Neural-network predictions for materials that may not exist.

ML-DFT-r2SCAN run on KAu2Cd4 (P42/mnm) finished: maximum plasma frequency = 6.00 eV
ML-r2SCAN shifted to the HSE06 gap run on K3InI6O18 (P-1) finished: absorption threshold for vertical transitions at α = 1 μm⁻¹ = 4.71 eV
ML-DFT-r2SCAN run on Ba2Ag6Sn3 (P-62m) finished: E_coh (SOC) = 3.04 eV atom⁻¹
ML-r2SCAN+rVV10 run on CoTcP8H12C16Cl5 (P-1) finished: bandwidth of spin-wave excitations = 2.39 meV
ML-r2SCAN+rVV10 run on NiSb2(NH3)2(CN)4 (C2/c) finished: lattice vibrational free energy at 600 K = 64 meV/atom
ML-r2SCAN+U run on Lu3Bi5O12 (P212121), at 300 K finished: heat capacity at constant volume (Cv) = 2.17 MJ/(m³ K)
ML-r2SCAN+U run on Co3Fe2AlO8 (R3m) finished: ΔE to next VB (same spin) = 0.020 eV
ML-DFT-r2SCAN run on IrNiFeV (Pmmm) finished: elastic stiffness C12 = 178 GPa